All results below come from a machine-learned surrogate that estimates what the named method would give; none is a calculation or measurement. Some random noise has been added.

For diamond cubic silicon (Fd-3m, cubic) containing one Ta atom in an interstitial position attached to a single In3V defect (remark: all defects neutral), the binding energy of the added interstitial expected from ML-estimated hybrid DFT (HSE06) is 1.79 eV.
The predicted overall cluster binding energy (all species neutral, positive when more stable than the fully separated parts) for a vacancy whose nearest neighbours include three Ga and one Zn in diamond-cubic Ge (Fd-3m), using ML-estimated hybrid DFT (HSE06), is about 3.1 eV.
ML-estimated hybrid DFT (HSE06) puts the incremental binding energy (separate cluster and interstitial minus the combined complex, all neutral) for a single C interstitial attached to the Mg3V cluster in Ge at 3.1 eV.
Checked the ML-estimated hybrid DFT (HSE06) binding energy of the added interstitial for S at an interstitial site attached to a vacancy with one Zn on neighbouring lattice sites in α-Ge (remark: all defects neutral) and got 4.07 eV.
At the ML-estimated hybrid DFT (HSE06) level, the binding energy E_b (neutral pair from neutral constituents, energy cost of separating the pair) for a complex of niobium at an interstitial site and an oxygen atom occupying a germanium lattice site in zinc blende GeSi (F-43m, cubic, an ordered alloy) is 2.1 eV.
For reference, the ML-estimated hybrid DFT (HSE06) binding energy (positive if they attract) (between neutral defects) for the magnesium–sulfur complex (Mg_Si–S_Ge) in zincblende Si0.5Ge0.5 (compositionally ordered alloy) is about 2.9 eV.
For a system consisting of a monovacancy with one Sn and two Bi substituted in its first shell in Si, the ML-estimated hybrid DFT (HSE06) full dissociation energy (cost of separating the cluster into a vacancy and individual dopants, all neutral) is about 4.4 eV.
The ML-estimated hybrid DFT (HSE06) number for the binding energy (positive if they attract) (between neutral defects) of copper at an interstitial site neighboring scandium at an interstitial site in zinc-blende Si0.5Ge0.5 (F-43m, an ordered alloy) is 1.0 eV.
The ML-estimated hybrid DFT (HSE06) result for the attachment energy (one extra neutral interstitial joining a neutral cluster, positive if bound) of the defect in diamond cubic Si (Fd-3m) made by adding Ni at an interstitial site to the Se3V cluster is 1.6 eV.
Property: binding energy (positive if bound) for neutral pair from neutral constituents; system: the complex formed by a vanadium interstitial defect and Y on the Ge site in zincblende Si0.5Ge0.5 (atomically ordered alloy); ML-estimated hybrid DFT (HSE06) value: 1.9 eV.
If you need the incremental binding energy (separate cluster and interstitial minus the combined complex, all neutral) for interstitial N attached to the vacancy-centred B4V cluster in α-Ge, ML-estimated hybrid DFT (HSE06) gives 4.2 eV.
The ML-estimated hybrid DFT (HSE06) result for the complex binding energy (neutral pair from neutral constituents, energy released on pairing) of interstitial vanadium next to interstitial vanadium in zinc-blende SiGe (F-43m, an ordered alloy) is 1.1 eV.
The value we adopt for the ML-estimated hybrid DFT (HSE06) complex binding energy (energy cost of separating the pair) for neutral pair from neutral constituents of Bi on Si's site next to Zn on Si's site in diamond cubic Si (Fd-3m) is 1.7 eV.
